Values estimated by a neural network (not calculations):

| Compound | Space group | Theory | Frequency of the uppermost LO branch as q → 0 [cm-1] |
|---|---|---|---|
| monoclinic Cu16SnGeO12 | Pm, No. 6 | ML-DFT-r2SCAN | 718 |
| h-TbInO3 | - | ML-DFT-r2SCAN | 645 |